Predictions of a model fitted to DFT for possibly hypothetical materials

Sc3RhC4 [C2/m], (001) surface
functional: ML-r2SCAN meta-GGA
surface energy γ: 1.90 J m⁻²

La5Ag2Br9 [P-1]
functional: ML-r²SCAN+rVV10
E<sub>form</sub>: -1.72 eV/atom

Mo [Pm-3n], dilute Bi solute
functional: ML-r2SCAN meta-GGA
enthalpy of dissolution of the solute from its elemental form: 1.96 eV

Sc2O3 [C2/m], Co on Sc's site, in the growth that favours it most
functional: ML-r²SCAN with HSE06 band edges
remark: further charges may be stable
ΔH<sub>f</sub> (E<sub>F</sub> = E<sub>VBM</sub> + E<sub>g</sub>/2): 0.63 eV

Pnma PrScO3(001) on Pm-3m RbAu(110), fit 3
functional: ML-r²SCAN+rVV10 with HSE06 band edges
remark: 4f levels left out
valence band offset ΔE<sub>v</sub> (positive if lower in RbAu): -2.34 eV

Gd8Sc8W7TeO48 [P1]
functional: ML-HSE06 hybrid DFT
estimated band gap E<sub>g</sub>: 4.50 eV

RuGa<sub>5</sub> [P4/mmm, tetragonal]
functional: ML-r2SCAN meta-GGA
unscreened plasma frequency: 5.02 eV

Ni<sub>8</sub>Si [I4/mmm, tetragonal]
functional: ML-r2SCAN meta-GGA
unscreened plasma frequency: 5.36 eV

Cu<sub>2</sub>CdSiTe<sub>4</sub> [Fmm2, orthorhombic], temperature: 300
functional: ML-r2SCAN meta-GGA
isotropic average of the lattice thermal conductivity tensor at 300 K without isotopic disorder (phonon Boltzmann equation, r2SCAN meta-GGA): 4.1 W/(m·K)

Nb3In2Ga6Ir [Im-3]
functional: ML-r²SCAN+rVV10
bulk modulus: 136 GPa

Co<sub>4</sub>Os<sub>3</sub> [Immm, orthorhombic]
functional: ML-r2SCAN meta-GGA
bulk modulus: 271 GPa

Ba2GeSb4S10 [P42/mbc], In on Sb's site
functional: ML-HSE06 hybrid DFT
remark: further charges may be stable
(0/-) level relative to the valence band maximum: 1.37 eV

NiAl(111) (Pm-3m)/LiPd(10-11) (P-6m2) stack
functional: ML-r²SCAN+rVV10
remark: this method failed a lab check
interfacial work of separation: 2.98 J m⁻²

Ra<sub>2</sub>PtIn<sub>7</sub> [P-4m2, tetragonal]
functional: ML-r2SCAN meta-GGA
unscreened plasma frequency: 4.11 eV

Co3Zn [P-31m]
functional: ML-r²SCAN, quasi-harmonic to first order
mean linear thermal expansion coefficient at 300 K from r2SCAN: 12.9 ppm/K

Fd-3m Mg2GeO4(110) on Pm-3m TiTc(100)
functional: ML-r²SCAN+rVV10
remark: this method failed a lab check
interfacial work of separation: 3.04 J m⁻²